Estimates for ideal, clean interfaces

## P6$_3$/mmc Ti(10$\bar{1}$0)/Pm$\bar{3}$m HfIr$_3$(100) junction
ML-r²SCAN+rVV10 results
work of separation: 6.53 J/m²

## Pm$\bar{3}$n W(111)/R$\bar{3}$m KNdS$_2$(0001) junction
ML-r²SCAN+rVV10 results
remark: this method failed a lab check: work of separation
work of separation: 0.64 J/m²

## Fm$\bar{3}$m Ni(110)/P2$_1$/c MoO$_2$(10$\bar{1}$) junction
ML-r²SCAN+rVV10 results
work of separation: 1.89 J/m²

## I4/mmm Sr$_4$P$_2$O(101)/P$\bar{3}$m1 CaZn$_2$As$_2$(0001) junction
ML-r²SCAN+rVV10 results
work of separation: 1.09 J/m²

## P4$_2$/mnm TiO$_2$(100)/P$\bar{3}$1m Li$_2$ZrF$_6$(10$\bar{1}$0) junction
ML-r²SCAN+rVV10 results
work of separation: 0.35 J/m²

## R$\bar{3}$c IrF$_3$(0001)/P4/mmm Ca$_3$BN$_3$(110) junction
ML-r²SCAN+rVV10 results
work of separation: 3.01 J/m²

## P$\bar{3}$m1 Ni$_2$In$_3$(0001)/P$\bar{3}$m1 Co$_2$AlSi$_2$(0001) junction
ML-r²SCAN+rVV10 results
work of separation: 2.03 J/m²

## Fm$\bar{3}$m Ag(100)/Pm$\bar{3}$m FeCo(110) junction
ML-r²SCAN+rVV10 results
work of separation: 2.75 J/m²

## Fm$\bar{3}$m Cu(100)/Pm$\bar{3}$m ScPd$_3$(100) junction
ML-r²SCAN+rVV10 results
work of separation: 3.34 J/m²

## Fd$\bar{3}$m MgCu$_2$(111)/Fm$\bar{3}$m Au(111) junction
ML-r²SCAN+rVV10 results
work of separation: 2.96 J/m²

## I41md TaAs(103) on P6/mmm FeSn(20-21)
ML-r²SCAN+rVV10 results
work of separation: 1.75 J/m²

## Cmcm TiSi$_2$(010)/Fd$\bar{3}$m YPt$_2$(100) junction
ML-r²SCAN+rVV10 results
work of separation: 3.35 J/m²

## CaWO$_4$(112)–Ca(111) interface
ML-r²SCAN+rVV10 results
remark: this method failed a lab check: a work of adhesion's change between two substrates
work of separation: 1.21 J/m²

## I4$_1$/a BaMoO$_4$(101)/P6$_3$/mmc WS$_2$(0001) junction
ML-r²SCAN+rVV10 results
work of separation: 0.3 J/m²

## Pm-3m TiRe(110) on I4/m Ti5Te4(110)
ML-r²SCAN+rVV10 results
work of separation: 2.49 J/m²

## R-3m PdCoO2(0001) on P-3m1 Co2AlSi2(0001)
ML-r²SCAN+rVV10 results
work of separation: 5.05 J/m²